The numbers that follow are not calculations or measurements: all are machine-learned estimates of what the specified method would give. Some random noise has been added.

Method: ML-predicted r²SCAN; property: bulk-to-interface segregation energy; structure: oxygen at an interstitial site at the interface of Ir on Si(111) (remark: an idealized interface); value: -0.1 eV.
If ML-predicted HSE06 is used for the (S<sub>Si</sub> + Sr<sub>Ge</sub>) complex in zinc-blende SiGe (F-43m, modeled as an ordered alloy), the resulting pairing energy for neutral defects (positive means attraction) is 2.8 eV.
In the case of one platinum atom in an interstitial position at the junction of V3Ge and SiGe(001) (remark: an idealized interface), the segregation energy (dopant energy at the best interface site minus that inside the semiconductor) from ML-predicted r²SCAN is -3.23 eV.
The ML-predicted HSE06 result for the binding energy of the complex (positive if bound) for neutral pair from neutral constituents of the iron–carbon complex (Fe_Ge–C_Ge) in Ge is 0.8 eV.
ML-predicted r²SCAN puts the interfacial dopant segregation energy for the LaB6 (relaxed from COD 2104747)/Si(001) interface with the Be_Si substitutional defect (remark: an idealized interface) at about -2.3 eV.
If ML-predicted r²SCAN is used for an interstitial niobium atom at the buried interface of a-Zr0.9Al0.1O1.95-covered Si(001) (remark: an idealized interface; a learned potential made the glass), the resulting energy of segregation (dopant at the optimal interface site minus dopant in the semiconductor) is 0.09 eV.
The ML-predicted r²SCAN value of the interface segregation energy for the Zn_Si substitutional defect at the plane of contact between Au5Sn and SiGe(110) (remark: an idealized interface) is -0.9 eV.
With exchange and correlation described by ML-predicted r²SCAN, the relaxed separation work (lower of the values for leaving the impurity on the film or on the substrate) for Ta(110) in contact with MgO(110) across an interface containing 1.3e15 atoms/cm² of sulfur (remark: not checked against measurements) is 0.57 J/m2.
The entry for a vacancy of Al next to Ni on Al's site in α-Al2O3 (R-3c) records the ML-predicted HSE06 E<sub>bind</sub> (energy cost of separating the pair) for neutral pair from neutral constituents as 1.6 eV.
